| Crystal | Space group | Functional | Remark | Predicted E_gap [eV] |
|---|---|---|---|---|
| Cd5 S3 Se2 Te5 Zn5 | R3m | ML-HSE06+D3 | - | 1.28 |
| K4 Nb1 O12 U3 | Im-3m | ML-HSE06 | - | 3.60 |
| Cu1 F6 K1 Zn1 | Imma | ML-HSE06 | - | 2.76 |
| F8 Li2 Rb1 Si1 | P-1 | ML-HSE06 | - | 3.98 |
| Mn2 Sc1 Se6 Tl3 | Pmc21 | ML-HSE06 | - | 0.13 |
| F6 Li1 Na1 Ru1 | P312 | ML-HSE06 | - | 2.46 |
| Ag3 Ba2 La1 S3 Si1 Te4 | P1 | ML-HSE06 | - | 1.58 |
| Al1 Be1 Ga2 Sc1 Se9 | Cc | ML-HSE06 | - | 2.07 |
| C26H34N2O4 | P-1 | ML-DD-r2SCANH with spin-orbit coupling | - | 5.97 |
| CdTa2O6 | P42/mnm | ML-DD-r2SCANH with spin-orbit coupling | - | 5.09 |
| RbMgZrIO7 | C2/c | ML-HSE06 | - | 4.10 |
| Ag2 Ce2 Cu3 Np3 Se10 | P1 | ML-HSE06 | - | 1.58 |
| CsRb2CuO2 | I4/mmm | ML-DD-r2SCANH with spin-orbit coupling | - | 3.94 |
| Be1 Hf3 O7 | Cmcm | ML-DD-r2SCANH with spin-orbit coupling | - | 6.40 |
| Cu2 O4 Pd1 | P4122 | ML-HSE06 | - | 2.05 |
| Cs1 K1 Rb4 Sb2 | P-6m2 | ML-HSE06 | - | 0.63 |
| H10 P10 S8 | P-1 | ML-HSE06 | - | 3.40 |
| Na2InCl2F5 | P4/nmm | ML-HSE06 | - | 4.11 |
| Cs3AuNp2S6 | C2/m | ML-HSE06 | - | 1.28 |
| Ca1 Nd3 O8 P1 | C2/m | ML-HSE06 | 4f levels left out | 5.44 |
| Cr2 O8 Rb1 Tl1 | P-3 | ML-HSE06 | - | 3.51 |
| C12H16NiCl2O10 | P-1 | ML-HSE06 | - | 3.98 |
| Bi1 F9 Mo1 | P63mc | ML-HSE06 | - | 3.91 |
| B1 F3 H9 N1 P13 | P-1 | ML-HSE06 | - | 2.72 |